Task: estimate the ML-r2SCAN+rVV10 result for Ag2KTbF6 in Fm-3m.
Answer: hole effective mass mp* 6.3 m₀